Al₂Ge₂O₇(001) surface (space group #15), from the bulk band edges
functional: ML-r2SCAN
ionization potential: 7.65 eV

AgScS₂(011̄5) surface (space group #166), from the bulk band edges
functional: ML-r2SCAN
ionization potential: 5.73 eV

Ba₂Mg₂Mn₂Be₄O₁₁(100) surface (space group #1), from the bulk band edges
functional: ML-HSE06
ionization potential: 4.76 eV

PbZn₂(PO₄)₂(101̄1) surface (space group #148), from the bulk band edges
functional: ML-r2SCAN+U
ionization potential: 7.11 eV

chalcopyrite BeGeN₂(211) surface, from the bulk band edges
functional: ML-r2SCAN
ionization potential: 6.63 eV

InP2 (space group P43212), (101) surface, from the bulk band edges
functional: ML-r2SCAN
ionization potential: 5.31 eV

Pb₃Hf₂O₇(100) surface (space group #139), from the bulk band edges
functional: ML-HSE06
ionization potential: 5.52 eV

C₈H₈CuN₂O₆(010) surface (space group #14), from the bulk band edges
functional: ML-HSE06
ionization potential: 6.89 eV

BRhAl₂O₆(110) surface (space group #15), from the bulk band edges
functional: ML-HSE06
ionization potential: 7.57 eV

K₃Sb₂O₂F₅(001) surface (space group #10), from the bulk band edges
functional: ML-r2SCAN
ionization potential: 5.12 eV

K₃TaO₄(100) surface (space group #15), from the bulk band edges
functional: ML-r2SCAN
ionization potential: 4.20 eV

Mg₂ZrO₄(312̄) surface (space group #12), from the bulk band edges
functional: ML-HSE06
ionization potential: 7.02 eV